Estimated by a model fitted to DFT

- monoclinic HfO2 (P21/c), Al on Hf's site next to O on Hf's site: ML-estimated HSE06 (remark: shallow levels aren't counted) (+1/0) charge transition level below the CBM 4.44 eV